Approximate values from a learned model (not first-principles results)

We ran ML-r2SCAN+rVV10 on a learned potential's paths on diffusion of interstitial cadmium in CdBSbS in P-31m (ion charge: 2, path: the easiest) and found that its activation energy for migration is 0.3 eV.

We ran ML-HSE06 on a learned potential's paths on diffusion of interstitial selenium in CaSe in Fm-3m (path: the easiest) and found that its activation energy for migration is 0.2 eV.

We ran ML-r2SCAN on a learned potential's paths on titanium vacancy (V_{Ti}) diffusion in Ta5Ti12C5 in Pc (path: the easiest) and found that its activation energy for migration is 1.7 eV.

We ran ML-HSE06 on a learned potential's paths on oxygen vacancy (V_{O}) diffusion in As2Te3O11 in P-1 (ion charge: -2, path: the easiest) and found that its activation energy for migration is 0.8 eV.

We ran ML-r2SCAN+rVV10 on a learned potential's paths on Se migration by the interstitial mechanism in Ta4SbSe in Cmmm (path: the easiest) and found that its activation energy for migration is 1.1 eV.

When silver vacancy (V_{Ag}) diffusion in Sr2Ag2TeSF2 in P4mm (ion charge: 1, path: the easiest) is calculated with ML-HSE06 on a learned potential's paths, the activation energy for migration is 0.0 eV.

When diffusion of interstitial beryllium in Be7HgTe8As2Se3 in Ima2 (ion charge: 2, path: the easiest) is calculated with ML-r2SCAN+rVV10 on a learned potential's paths, the activation energy for migration is 0.5 eV.

We ran ML-HSE06 on a learned potential's paths on nitrogen vacancy (V_{N}) diffusion in ordered In0.5Sc0.5N in Pna2_1 (ion charge: -3, path: the easiest) and found that its activation energy for migration is 1.5 eV.